Estimates for ideal, clean interfaces

formula; theory; remark; interfacial work of separation [J/m²]
Im-3m Cr(110) on Pnma Fe3C(110); surrogate r2SCAN+rVV10; -; 4.4
HoMg (100) (Pm3̄m) deposited on MoN (101̄0) (P6₃mc); surrogate r2SCAN+rVV10; -; 3.5
Fm-3m Al(100) on Fm-3m Co(100); surrogate r2SCAN+rVV10; -; 4.3
Na₃P (101̄0) (P6₃/mmc) deposited on CdCl₂ (0001) (R3̄m); surrogate r2SCAN+rVV10; -; 0.3
Fm-3m Na2O(111) on R-3m RbLuO2(10-14); surrogate r2SCAN+rVV10; -; 0.6
Zn (0001) coating on MoSi-terminated Mo₃Si (001) (A15 structure); surrogate r2SCAN+rVV10; this method has passed no lab check, and failed one on pairs that react; 2.5
Pmmn TaNi3(001) on P-6m2 GaSe(0001); surrogate r2SCAN+rVV10; this method failed a lab check: work of separation; 1
AgInSe₂ (110) (I4̄2d) deposited on CdGeAs₂ (110) (I4̄2d); surrogate r2SCAN+rVV10; -; 1.1
TiB₂ (0001) (P6/mmm) deposited on TbMg (111) (Pm3̄m); surrogate r2SCAN+rVV10; -; 4.2
Ta₂C (0001) (P3̄m1) deposited on NdAlO₃ (112̄0) (R3̄c); surrogate r2SCAN+rVV10; this method failed a lab check: work of separation; 2.4
TiW (110) (Fd3̄m) [bcc (110)] deposited on HgIn (112̄0) (R3̄m); surrogate r2SCAN+rVV10; -; 2.5
Ni (111) coating on MoSi₂ (101) (molybdenum disilicide structure); surrogate r2SCAN+rVV10; this method has passed no lab check, and failed one on pairs that react; 4.5